| formula | symmetry | case | theory | remark | result |
|---|---|---|---|---|---|
| Mg$_4$ZnSe$_5$ | R3m | diffusion of interstitial Mg, ion charge: 1, path: the easiest | ML-HSE06 on a learned potential's paths | - | diffusion energy barrier 0.79 eV |
| Ag2InAlSe4 | I-4 | at 300 K | ML-r2SCAN+rVV10 | - | κ$_L$ (isotopically pure) 0.57 W m-1 K-1 |
| Na3Ag3W2O6F6 | R-3 | - | ML-r2SCAN | - | K$_0$ 58 GPa |
| tetragonal NbPd$_3$(112)/rhombohedral YOF(0001) contact | - | - | ML-r2SCAN+rVV10 with HSE06 band edges | this method failed a lab check | electron injection barrier 2.69 eV |